Q: What does ML-r²SCAN give for ErRu2Si2 in I4/mmm, tetragonal?
A: The bulk resistivity at room temperature is 15.0 micro-ohm cm.

Task: estimate the ML-r2SCAN+rVV10 result for LiYbS$_{2}$ (lithium ytterbium sulfide) in R$\bar{3}$m.
Answer: heat of formation -1.91 eV/atom

Q: What does ML-r2SCAN+rVV10 give for RbCl(100) [Fm$\bar{3}$m] covered by Ni$_{3}$S$_{2}$(10$\bar{1}$1) [R32] (remark: this method failed a lab check)?
A: The interfacial work of separation is 0.39 J/m².

Task: estimate the ML-r2SCAN with HSE06 band edges result for CdTe(001) with a TaRu overlayer (remark: this method failed a lab check).
Answer: E$_{c}$ − E$_{F}$ at the interface 0.44 eV